Values estimated by a neural network (not first-principles results):

1. zirconium tungstate (ZrW2O8) (C2/m, no. 12), W-on-Zr antisite (W_{Zr}): ML-r2SCAN+rVV10 with HSE06 band edges (remark: further charges may be stable) ε(0/-) − Ev 4.0 eV
2. cubic zirconium oxide sulfide, C incorporated on the O sublattice (C_{O}): ML-hybrid DFT (HSE06) (remark: further charges may be stable) ε(0/-) − Ev 1.7 eV
3. Ga3AlP4 (P-43m), Mg on Al's site: ML-hybrid DFT (HSE06) (remark: further charges may be stable) ε(0/-) − Ev 0.1 eV
4. InAl4P5 (Imm2), P on Al's site: ML-r2SCAN with HSE06 band edges (remark: further charges may be stable) ε(0/-) − Ev 2.2 eV
5. MgCu2Se2 (P-3m1, no. 164), Ni incorporated on the Cu sublattice (Ni_{Cu}): ML-hybrid DFT (HSE06) (remark: further charges may be stable) ε(0/-) − Ev 1.3 eV
6. Zn3MgSe4 (P-43m, no. 215), Li incorporated on the Mg sublattice (Li_{Mg}): ML-r2SCAN with HSE06 band edges (remark: further charges may be stable) ε(0/-) − Ev 0.4 eV
7. InCuSiTe4 (I-4, no. 82), Te vacancy defect (Vac_{Te}): ML-hybrid DFT (HSE06) (remark: further charges may be stable) ε(0/-) − Ev 1.2 eV
8. HfCu2Te3 (C2/m, no. 12), H interstitial (H_{i}): ML-r2SCAN with HSE06 band edges (remark: further charges may be stable) ε(0/-) − Ev 0.1 eV